Estimates for ideal, clean interfaces

| crystal | functional | ideal work of separation [J/m2] |
|---|---|---|
| R3c BiFeO3(11-20) on Fm-3m Li3Sb(110) | ML-predicted r2SCAN+rVV10 | 1.8 |
| hexagonal YGa$_{2}$(0001)/tetragonal NbAs(001) | ML-predicted r2SCAN+rVV10 | 3.4 |